Surrogate-model predictions

NaCl-type GdSb (100)/hexagonal VP (10-10) interface | estimated r2SCAN+rVV10 | work of interfacial separation: 1.8 J/m^2
fcc Cu (111)/tetragonal MnO2 (110) interface | estimated r2SCAN+rVV10 (remark: this method failed a lab check: work of separation) | work of interfacial separation: 1.8 J/m^2
face-centered cubic Al (100)/hexagonal Hf2S (0001) interface | estimated r2SCAN+rVV10 | work of interfacial separation: 3.6 J/m^2
cubic Mo3Si (100)/orthorhombic Sr2Si (100) interface | estimated r2SCAN+rVV10 (remark: this method failed a lab check: work of separation) | work of interfacial separation: 1.9 J/m^2
P-3m1 Co2AlSi2(01-11) on R-3m NaLuS2(10-14) | estimated r2SCAN+rVV10 (remark: this method failed a lab check: work of separation) | work of interfacial separation: 0.8 J/m^2
face-centered cubic Pt (111)/CaF2-type NiSi2 (110) interface | estimated r2SCAN+rVV10 | work of interfacial separation: 3.9 J/m^2
Ru(0001) on Ta-ended TaB2(0001) (aluminium diboride structure) | estimated r2SCAN+rVV10 (remark: this method has passed no lab check, and failed one on pairs that react) | work of separation (WoS): 6.1 J/m^2
cubic LaNi2 (100)/pyrochlore Bi2Ru2O7 (111) interface | estimated r2SCAN+rVV10 | work of interfacial separation: 3.5 J/m^2
cubic Pd13Te3 (100)/tetragonal TiH2 (112) interface | estimated r2SCAN+rVV10 | work of interfacial separation: 2.9 J/m^2
Pnma NiGe(001) on R-3m B6O(01-12) | estimated r2SCAN+rVV10 (remark: this method failed a lab check: work of separation) | work of interfacial separation: 2.6 J/m^2
hexagonal PdTe (10-11)/hexagonal TaSi2 (10-11) interface | estimated r2SCAN+rVV10 | work of interfacial separation: 2.1 J/m^2
A15 W (100)/cubic PtAl (111) interface | estimated r2SCAN+rVV10 | work of interfacial separation: 4.7 J/m^2